A fitted model's guesses for materials that may not exist:

Mg2V3Zn5Sn (Pnma) by ML-DFT (r2SCAN) → electronic density of states at the Fermi level N(E$_F$) 0.316 per eV per atom
TmWO4Cl (P-1) by ML-r2SCAN shifted to the HSE06 gap → photon energy hν at the 10 per micron onset of direct absorption 5.86 eV
Ca$_2$Ir$_2$Zn (No. 71) by ML-DFT (r2SCAN) (remark: probably metallic, and in good metals electrons carry most of the heat) → lower limit of lattice thermal conductivity 0.623 W/(m·K)
Sn$_4$ZrGe$_3$O$_{12}$ (No. 107) by ML-r2SCANh → predicted band gap with SOC 2.98 eV
AgSbF$_6$ (silver hexafluoroantimonate) (No. 163) by ML-r2SCAN shifted to the HSE06 gap → Δn at 589 nm 0.0106
Ti$_2$Rh$_5$Mg (No. 55) by ML-DFT (r2SCAN) → reflectance at a wavelength of 550 nm 62.6 %
Ba6CuAg2As6Au8 (Pnma) by ML-hybrid DFT (HSE06) → predicted band gap with SOC 0.07 eV
CCl$_2$F$_2$ (dichlorodifluoromethane) (No. 43) by ML-DFT (r2SCAN) → largest frequency gap in the phonon band structure 380 cm-1
AgGeTeSe (R-3m) by ML-r2SCAN+rVV10 → ε$_2$^inter(1.25 eV) 6.1
Zr2Mn3Al7BAu9 (P21/m) by ML-DFT (r2SCAN) → ε$_2$^inter(1.25 eV) 32.0
TiPd$_{15}$W$_2$ (No. 38) by ML-DFT (r2SCAN) → mean ε2 over 800–2500 nm (interband only, no Drude term) 58.8
La$_2$Rh$_4$AgBi$_3$ (No. 115) by ML-DFT (r2SCAN) → reflection dip wavelength λ$_{dip}$ 562 nm
Si3B3Ir3Ru8Pt18 (Cmce) by ML-DFT (r2SCAN) → ε$_2$^inter(0.5 eV) 147
BaGe(PO$_4$)$_2$ (No. 12) by ML-DFT (r2SCAN) → ε$_0$ − ε$_∞$ 6.2
Cu$_2$SiSe$_3$ (No. 9), $\mathrm{Ni_{Si}}$ by ML-hybrid DFT (HSE06) (remark: further charges may be stable) → acceptor level (0/1−) below E$_c$ 1.20 eV
RuNb(001) surface (No. 62) by ML-DFT (r2SCAN) → direction-averaged surface stress (tensile positive) 2.33 N/m
Li$_3$MoF$_8$ (No. 36) by ML-r2SCAN+U shifted to the HSE06 gap → predicted absorption onset energy minus bandgap 1.332 eV
Cs2PaPu2S6 (C2/m) by ML-r2SCAN+rVV10 → largest sphere-integrated spin magnetic moment 4.81 μ_B
Cs4CaCuGe2P4 (P6/mmm) by ML-DFT (r2SCAN) → abs. cross section per particle volume (small sphere in water, 700–1350 nm) 4.84 μm²/μm³
Zr$_4$VZn (No. 12) by ML-DFT (r2SCAN) → universal anisotropy index (5G_V/G$_R$ + K$_V$/K$_R$ − 6) 0.94
ScPdZn (Cm) by ML-DFT (r2SCAN) → bulk modulus divided by modulus of rigidity 2.87
Ta(110) on B-ended MoB2(0001) (rhombohedral MoB2 structure) by ML-r2SCAN+rVV10 (remark: this method failed a lab check) → W$_{ad}$ (capped at 2γ_metal) 5.7 J m⁻²
Li$_2$O(111)/SrZnF$_4$(112) junction by ML-r2SCAN+rVV10 → shortest nearest-neighbor distance across the interface 1.80 Å
HfRhAu (I4mm) by ML-DFT (r2SCAN) → L* 68.2
SrCaZnGaO$_5$ (No. 5) by ML-r2SCAN+U shifted to the HSE06 gap → Δn(λ → ∞) 0.30
Nd2NbIn3 (Fd-3m) by ML-DFT (r2SCAN) → 12 component of the elastic stiffness tensor in Voigt notation 54 GPa
C$_7$H$_7$NS$_5$ (No. 14) by ML-r2SCAN+rVV10 → 44 component of the elastic stiffness tensor in Voigt notation 6.0 GPa
Gd$_3$CoO$_6$ (No. 36) by ML-r2SCAN+U and HSE06 → largest piezoelectric shear constant d 6.8 pC/N
Zn$_3$Ga$_2$FeCo$_4$ (No. 1) by ML-DFT (r2SCAN) → L* 78.5
Sr$_2$BrSb (No. 225), $\mathrm{Ni_{Sb}}$, in the growth that favours it most by ML-r2SCAN+rVV10 with HSE06 band edges (remark: further charges may be stable) → E$_f$(q = 0, E$_F$ = E$_{VBM}$) 2.14 eV
Ba$_4$Rh (No. 64) by ML-r2SCAN+rVV10 → cell volume per atom 49.8 Å^3/atom
LaPrY$_4$Tl$_6$S$_{12}$ (No. 12) by ML-r2SCAN+rVV10 (remark: 4f levels left out) → predicted band gap with SOC 1.72 eV